Surrogate-model predictions

{"compound": "monoclinic HfO2", "system": "defect pair of a F atom occupying an O lattice site and vanadium in an interstitial position", "method": "estimated HSE06 hybrid DFT", "binding energy Eb (> 0 is attractive) for Fermi level at the host's own trapped hole's level [eV]": -0.67}